# ML estimates for known or invented materials (not simulated directly)

Within ML-r2SCAN with HSE06's shift, a-Hf0.71Mg0.29O1.585N0.083 (remark: a learned potential made the glass; this method failed a lab check) is found to have an estimated Tauc gap energy ET of 4.81 eV. glassy SiTiHfON (21.6 at.% Si, 11 at.% Ti, 4 at.% Hf, 43.7 at.% O and 19.7 at.% N) was studied in ML-r2SCAN with HSE06's shift (remark: a learned potential made the glass; this method failed a lab check), where its estimated Tauc gap energy ET equals 3.57 eV. Within ML-r2SCAN with HSE06's shift, amorphous Ta73Mg27 oxide (remark: a learned potential made the glass; this method failed a lab check) is found to have an estimated Tauc gap energy ET of 4.79 eV. Sn51Zr19Sb6P24 metallic glass (at.%) was studied in ML-r2SCAN with HSE06's shift (remark: a learned potential made the glass; this method failed a lab check), where its estimated Tauc gap energy ET equals 0.98 eV. Within ML-r2SCAN with HSE06's shift, a-Bi18Te42S40 (at.%) (remark: a learned potential made the glass; this method failed a lab check) is found to have an estimated Tauc gap energy ET of 0.85 eV. amorphous La41Ni36B13Si10 oxynitride with 31% N was studied in ML-r2SCAN with HSE06's shift (remark: a learned potential made the glass; this method failed a lab check), where its estimated Tauc gap energy ET equals 3.38 eV. Within ML-r2SCAN with HSE06's shift, a-(ZrO2)0.63(Bi2O3)0.233(La2O3)0.137 (remark: a learned potential made the glass; this method failed a lab check) is found to have an estimated Tauc gap energy ET of 3.67 eV. a-(SiO2)0.907(P2O5)0.031(PbO)0.062 was studied in ML-r2SCAN with HSE06's shift (remark: a learned potential made the glass; this method failed a lab check), where its estimated Tauc gap energy ET equals 6.13 eV. a-(HfO2)0.56(ZrO2)0.29(TiO2)0.15 was studied in ML-r2SCAN with HSE06's shift (remark: a learned potential made the glass; this method failed a lab check), where its estimated Tauc gap energy ET equals 4.40 eV. a-In27Sb26Se47 (at.%) was studied in ML-r2SCAN with HSE06's shift (remark: a learned potential made the glass; this method failed a lab check), where its estimated Tauc gap energy ET equals 0.64 eV. a-(SnO2)0.87(Al2O3)0.09(P2O5)0.04 was studied in ML-r2SCAN with HSE06's shift (remark: a learned potential made the glass; this method failed a lab check), where its estimated Tauc gap energy ET equals 2.63 eV. a-(SiO2)0.773(Al2O3)0.166(Y2O3)0.061 was studied in ML-r2SCAN with HSE06's shift (remark: a learned potential made the glass; this method failed a lab check), where its estimated Tauc gap energy ET equals 6.61 eV. a-W17Ga13Te70 (at.%) was studied in ML-r2SCAN with HSE06's shift (remark: a learned potential made the glass; this method failed a lab check), where its estimated Tauc gap energy ET equals 0.95 eV. Within ML-r2SCAN with HSE06's shift, a-Sr0.72B0.28O0.535N0.403 (remark: a learned potential made the glass; this method failed a lab check) is found to have an estimated Tauc gap energy ET of 3.05 eV. a-(SiO2)0.718(B2O3)0.256(Na2O)0.026 was studied in ML-r2SCAN with HSE06's shift (remark: a learned potential made the glass; this method failed a lab check), where its estimated Tauc gap energy ET equals 8.03 eV. amorphous Ti40Ta25Hf19Si16 oxide was studied in ML-r2SCAN with HSE06's shift (remark: a learned potential made the glass; this method failed a lab check), where its estimated Tauc gap energy ET equals 4.34 eV.